Machine-learning estimates, not calculations

formula; case; functional; remark; transition level above valence band (+1/0) [eV]
4H-SiC; Cr at an interstitial site next to one N atom in an interstitial position; ML-predicted HSE06; shallow levels aren't counted; 1.98